Machine-learning estimates for real and hypothetical materials:

According to ML-r2SCAN+rVV10, P63/mmc Hf(0001) on Pm-3m VIr3(110) has a contact potential of -0.1 eV.

At the ML-r2SCAN+rVV10 level, P63/mmc Ti(10-10) on I41md TaP(001), fit 4 shows a contact potential of -0.6 eV.

At the ML-r2SCAN+rVV10 level, the TaIr3 (110) (Pm-3m)/Be3AlN (100) (Pm-3m) interface, lattice match 3 shows a contact potential of 0.6 eV.

According to ML-r2SCAN+rVV10, the WSi2 (001) (I4/mmm)/BaNb4O6 (001) (P4/mmm) interface has a contact potential of 1.6 eV.